Calculated results with some random noise added

4H-SiC in P63mc, complex of one Al atom in place of a host Si atom and O at an interstitial site at nearest-neighbour separation | approximate HSE06 | complex binding energy, Al_Si(0) + O_i(+1) → Al_Si–O_i(+1) 1.03 eV
monoclinic HfO2, Sr at a site normally held by Hf next to Sc occupying one Hf site | approximate HSE06 | binding energy (positive if they attract) (Fermi level at the conduction band's bottom) -0.55 eV
monoclinic ZrO2, F on O's site next to Hf on Zr's site | approximate HSE06 | binding energy of the complex formed via F_O(+1) + Hf_Zr(0) → F_O–Hf_Zr(+1) 0.51 eV